# Properties predicted by machine learning (not first-principles results)

With ML-r2SCAN, we obtain for La3Pd (space group Pnma) a stiffness coefficient c33 of 50 GPa.

With ML-r2SCAN, we obtain for Ag4Ba2Mn3Sn (space group No. 115) a stiffness coefficient c33 of 67 GPa.

Calculations on orthorhombic arsenic with ML-r2SCAN+rVV10 yield a stiffness coefficient c33 of 60 GPa.

With ML-r2SCAN+rVV10, we obtain for Ba3PSb3Sr3 (space group No. 14) a stiffness coefficient c33 of 47 GPa.

Calculations on Sr2CaFe10OsC8 (space group Ima2) with ML-r2SCAN yield a stiffness coefficient c33 of 212 GPa.

With ML-r2SCAN+rVV10, we obtain for IrS6Ti2 (space group No. 12) a stiffness coefficient c33 of 123 GPa.

Calculations on boron disulfide (BS2) (space group No. 4) with ML-r2SCAN+rVV10 yield a stiffness coefficient c33 of 21 GPa.

With ML-r2SCAN, we obtain for AmCuO4Rh (space group No. 74) a stiffness coefficient c33 of 204 GPa.